* (010) CaVSbO₆ surface [Pna2₁]: ML-r2SCAN ionisation energy 7.44 eV
* SiC [P6₃mc], substitutional Al impurity at the Si site: ML-HSE06 (remark: further charges may be stable) acceptor ionization energy (0/-) 0.28 eV
* cadmium(0001) in contact with zirconia(111) (baddeleyite structure): ML-r2SCAN+rVV10 with HSE06 band edges n-type barrier height 0.98 eV
* Li₅Cu₃Ti₃SeO₁₂ [P1̄]: ML-r2SCAN+U ion-clamped dielectric constant 5.40